Estimates from a network trained on simulations for known or invented materials.

formula & space group & functional & remark & estimated bandgap [eV] \\
\hline
NiBSb2 & P21/c & ML-HSE06 hybrid DFT & - & 0.0 \\
ZnMnAl4S8 & P-4 & ML-HSE06 hybrid DFT & - & 3.9 \\
Na11Fr13O32 & C2/m & ML-HSE06 hybrid DFT & - & 2.7 \\
La2Sc4O9 & C2/m & ML-HSE06 hybrid DFT & - & 4.8 \\
InClBr2 & P42/mnm & ML-HSE06 hybrid DFT & - & 3.3 \\
Cs2Ag2UTe4 & C2/m & ML-HSE06 hybrid DFT & - & 1.3 \\
NaTa2O5F & I-4m2 & ML-HSE06 hybrid DFT & - & 4.7 \\
MnRh2Al3 & P4/mmm & ML-HSE06 hybrid DFT & - & 0.0 \\
Na2CaBr4 & I4/mmm & ML-HSE06 hybrid DFT & - & 5.4 \\
NiRu2O8·4H2O & P-1 & ML-HSE06 hybrid DFT & - & 2.0 \\
Sn3Zn4Si & R3m & ML-HSE06 hybrid DFT & - & 0.0 \\
Zr3In4Si7S26 & R32 & ML-evGW0 & - & 3.2 \\
AgNO3 & R-3c & ML-HSE06 hybrid DFT & - & 3.5 \\
H11C10N3O8F2 & P-1 & ML-HSE06 hybrid DFT & - & 4.2 \\
Ba3NiRuSbO9 & P-3m1 & ML-HSE06 hybrid DFT & - & 2.7 \\
HfGeO4 & Amm2 & ML-HSE06 hybrid DFT & - & 4.3 \\
SnSi & F-43m & ML-DD-RSH-CAM with spin-orbit coupling & - & 0.8 \\
Mg4Ba2Hf5TiO18 & P-3m1 & ML-DD-r2SCANH with spin-orbit coupling & - & 5.7 \\
Ba3HfSe5 & P-1 & ML-HSE06 hybrid DFT & - & 1.9 \\
Mg3MnCl8 & R-3m & ML-HSE06 hybrid DFT & - & 5.4 \\
AgSnSiP3 & Cm & ML-HSE06 hybrid DFT & - & 0.2 \\
U3Ta9TiGa6Sb & Cmce & ML-HSE06 hybrid DFT & - & 0.0 \\
Li5Cu2Fe5O12 & C2 & ML-HSE06 hybrid DFT & - & 2.8 \\
Rb3La2YIn4Se8S & P2 & ML-HSE06 hybrid DFT & - & 1.3 \\
AgTi2S4 & P2/m & ML-HSE06 hybrid DFT & - & 0.0 \\
Sr8CdGe2Te5 & Iba2 & ML-HSE06 hybrid DFT & - & 1.2 \\
Y3SmSn2C & Immm & ML-HSE06 hybrid DFT & 4f levels left out & 0.0 \\
C32H30O8Te2 & P-1 & ML-HSE06 hybrid DFT & - & 3.1 \\
AgSbSeS & R3m & ML-GW (G₀W₀@r2SCAN) & - & 1.2 \\
K3Rb3AlInBr12O36 & P-1 & ML-HSE06 hybrid DFT & - & 5.1 \\
MgSi8C8 & R-3m & ML-HSE06 hybrid DFT & - & 2.1 \\
La12Bi3AuS24 & Cm & ML-GW (G₀W₀@r2SCAN) & - & 1.4 \\